formula	symmetry	method	mh [m_0]
Cs2TcO3F3	Cmc21	ML-r2SCAN+rVV10	25